Properties predicted by machine learning for possibly hypothetical materials (not simulated directly):

glassy Hf₆₀N₂₀Ni₁₀O₁₀ (2.185 g/cm3) by ML-r²SCAN (remark: a learned potential made the glass) -> static dielectric constant 17.4
AlAgGeTe₄ (I4̄, no. 82) by ML-r²SCAN -> bulk modulus 30.4 GPa
Cu(111) contact to 1L TiS₃ by ML-r2SCAN+rVV10 -> unrelaxed work of separation 1.35 J/m²
Ge(110) with a MoN overlayer by ML-r2SCAN with HSE06 band edges (remark: this method failed a lab check) -> electron barrier 0.58 eV
ZnO(0001̄) with a Ca₅Si₃ overlayer by ML-r²SCAN -> interface energy -2.89 J/m²
C₄O₂TeCl₄ (P1̄, no. 2) by ML-r2SCAN+rVV10 -> hole mass 3.23 m_e
Zn₄IrNiY₂ (Amm2, no. 38) by ML-r²SCAN -> energy of formation -0.51 eV per atom
LiCuSi2B12 (Cc), (11-2) surface by ML-r²SCAN -> surface energy 2.17 J/m²
Ba3GaTiN4 (P1) by ML-r²SCAN (remark: without LO-TO splitting) -> top optical phonon 736 cm⁻¹
NiAl(110)/C-ended Ti₃AlC(111) (antiperovskite structure) interface by ML-r2SCAN+rVV10 (remark: this method failed a lab check) -> work of separation 3.74 J/m²
inverse perovskite Ba₃SiO by ML-r2SCAN and r2SCAN+rVV10 -> electronic permittivity 13.6
Sr₀.₅Pb₀.₅SnO₃/PbZrO₃ heterojunction (substrate: SrTiO₃(001)) by an ML model of a dielectric-dependent hybrid + SOC (remark: this method failed a lab check) -> hole barrier from the first layer into the second -0.25 eV
I41md NbAs(001) on I41/a BaWO4(001) by ML-r2SCAN+rVV10 with HSE06 band edges (remark: this method failed a lab check) -> electron barrier 1.28 eV
amorphous Al30Se53Te17 by ML-r2SCAN with HSE06's shift (remark: a learned potential made the glass; this method failed a lab check) -> predicted Tauc gap 1.43 eV
AgIr₉La₂ (P4/mmm, no. 123) by ML-r²SCAN -> energy of formation -0.14 eV per atom
Cu₂P₂S₇ (C2/c, no. 15) by ML-r2SCAN and HSE06 -> static permittivity 7.5
AgTmS₂ (P4̄2₁m, no. 113) by ML-r2SCAN+rVV10 -> shear modulus 34.7 GPa
GaSeCl(110) surface (Pmn2₁, no. 31) by ML-r2SCAN+rVV10 -> surface energy 0.27 J/m²
SiTe₂(011) surface (Ibam, no. 72) by ML-r²SCAN -> surface energy 0.08 J/m²
c-BN(110) with a Pd₃Sn overlayer by ML-r2SCAN with HSE06 band edges (remark: this method failed a lab check) -> electron barrier 2.54 eV
Si₁₀H₁₄O₃Se (P1̄, no. 2) by ML-r2SCAN+rVV10 -> mean electron mass 2.20 electron masses
Fe(100) contact to 1L WSSe (S side down) by ML-r2SCAN+rVV10 with HSE06 band edges (remark: this method failed a lab check) -> electron barrier 0.44 eV
AlZr₂B (P6₃/mmc, no. 194) by ML-GGA-PBEsol -> bulk modulus 112 GPa
cubic RbCaF₃(100)/tetragonal CuAl₂(101) interface by ML-r2SCAN+rVV10 (remark: this method failed a lab check) -> work of separation 0.73 J/m²
Al₂Re₂Th₂C (C2/m, no. 12) by ML-r²SCAN -> shear modulus 64 GPa
Sr₂Tl₂O₅ (P1, no. 1) by ML-r²SCAN -> electronic permittivity 5.09
IrRuTi₂ (P4/mmm, no. 123) by ML-r²SCAN -> plasma frequency 4.90 eV
SnMg₂(210) surface (Pnma, no. 62) by ML-r²SCAN -> work function 4.01 eV
Al₂Cs₂SeS₃ (C2, no. 5), sulfur-on-aluminum antisite by ML-r2SCAN with HSE06 band edges (remark: further charges may be stable) -> transition level above valence band (0/-1) 1.68 eV
CuZn(110) on CaTiO3(001) (orthorhombic perovskite structure) by ML-r2SCAN+rVV10 (remark: this method failed a lab check) -> work of separation 0.86 J/m²
W(110) contact to 1L arsenene by ML-r2SCAN+rVV10 -> unrelaxed work of separation 2.21 J/m²
Ti₂Zr(110) surface (Fd3̄m, no. 227) by ML-GGA-PBEsol -> work function 3.81 eV